Approximate values from a learned model for known or invented materials:

Task: estimate the ML-r²SCAN result for tetragonal Sc₂BGa₉ in #123.
Answer: C13 64 GPa

Q: What does ML-r²SCAN+U give for triclinic LiFeAsO₅H in #2?
A: The modulus of elasticity is 127 GPa.

Task: estimate the ML-r²SCAN result for monoclinic PtRhFeOs in #8.
Answer: imaginary part of the interband dielectric function at 1.5 eV 55.2

Q: What does ML-r²SCAN give for trigonal Sc₃Ga₁₈Ge₂Pt₁₄ in #147?
A: The RMS Fermi velocity is 5.47 ×10⁵ m/s.

Task: estimate the ML-r²SCAN result for monoclinic PtAgCu₅FeZr₄ in #6.
Answer: transverse speed of sound 2.34 km s⁻¹

Q: What does ML-r²SCAN give for orthorhombic MgYCsSb₂O₈ in #71?
A: The C44 is 63.6 GPa.

Q: What does ML-r²SCAN give for monoclinic Pb₂O₅Se in #12?
A: The ΔE(VB1–VB2) is 0.204 eV.

Q: What does ML-r²SCAN shifted to the HSE06 gap give for trigonal W₂Tl₃LiO₈ in #164?
A: The Abbe's number is 24.3.